Estimates, from a fitted model

For each compound: ML-estimated energy gap [eV]; ML-estimated thermal expansion coefficient [ppm/K]; ML-estimated formation enthalpy [eV/atom]; ML-estimated atomic volume Ω [Å^3]; ML-estimated high-frequency dielectric constant
Ge1 Si1 Te3: 0.81, 14, -0.16, 29.9, 13
K2O3Pd: 1.29, 22, -1.17, 16.02, 4.3
MgS2Cd: 3.52, 4.4, -1.21, 23.6, 4.4
La4 Pt1 S10 Sc2: 1.44, 13, -2.12, 21.7, 7.7
Na1 P3 Zn4: 1.44, 20, -0.39, 18.86, 10
Rb2Ir0.08Ti0.92Cu2S4: 2.05, 21, -1.16, 23.0, 5.0
Cu1 In2 Se4 Tl1: 1.13, 8, -0.53, 26.8, 7.9
orthorhombic MnV0.1W0.9O3 (Pnma, no. 62): 1.28, 7.6, -2.09, 11.23, 6.2